ML estimates for possibly hypothetical materials (not simulated directly).

SrRh2P4 (space group P-6m2, #187) was studied in ML-DFT-r2SCAN, where its plasma frequency ω_p equals 4.01 eV.

Within ML-r²SCAN+rVV10 with HSE06 band edges, CuAu(101) on Ta2O5(110) (B-type pentoxide structure) is found to have an electron barrier height of 2.17 eV.

Within ML-DFT-r2SCAN, CaMg2Zn9 (space group R-3m, #166) is found to have a bulk modulus of 73 GPa.

Mg4Al3Ge (space group P4/mmm, #123) was studied in ML-DFT-r2SCAN, where its bulk modulus equals 59 GPa.

amorphous Si0.57Ta0.28Sc0.15O2.065 was studied in ML-DFT-r2SCAN (remark: a learned potential made the glass), where its estimated gap with tail states equals 3.99 eV.

Within ML-DFT-r2SCAN, LaPb3 deposited on Si(001), with Pt segregated at the interface is found to have a γ_int of 0.26 J m-2.

The (1 0 2) surface of TaMoNi14 (space group P4/mmm, #123) was studied in ML-RPBE, where its H adsorption energy (RPBE) equals -0.63 eV.

TiN(001) on PbWO4(001) (scheelite structure) was studied in ML-r²SCAN+rVV10 with HSE06 band edges, where its electron barrier height equals 0.64 eV.

Within ML-DFT-r2SCAN, amorphous Ge10Te86P4 (remark: a learned potential made the glass) is found to have a total dielectric constant (electronic + ionic) of 33.4.

amorphous Ag0.18Ge0.14Te0.68 was studied in ML-r²SCAN+rVV10 (remark: a learned potential made the glass), where its density equals 6.28 g/cm³.

Within ML-r²SCAN+rVV10, amorphous Si0.46B0.43P0.11O1.84 (remark: a learned potential made the glass) is found to have a formation energy of -2.70 eV atom⁻¹.

Within ML-r²SCAN+rVV10, cubic ScS(100)/orthorhombic BaZnF4(010) (remark: this method failed a lab check) is found to have a work of separation W_sep of 0.61 J m-2.

Within ML-DFT-HSE06, a neutral oxygen vacancy defect (Va_O) in Sm3VO7 (space group C2/m, #12) (O-rich limit) is found to have an E_form of 4.21 eV.

Within ML-DFT-r2SCAN, the (1 0 0) surface of Ca2GaRhO5 (space group Cmc2_1, #36) is found to have an ionization energy of 4.10 eV.

Within ML-RPBE, the (0 0 1) surface of FeRhSb4 (space group P-1, #2) is found to have a ΔE_OH* (RPBE) of 0.29 eV.

In0.1875Al0.6875Ga0.125As/Si1−xGex (x = 0.46875) on GaAs(110) was studied in ML-HSE06 with spin–orbit coupling (remark: this method failed a lab check), where its conduction band step from In0.1875Al0.6875Ga0.125As to Si0.53125Ge0.46875 equals -0.27 eV.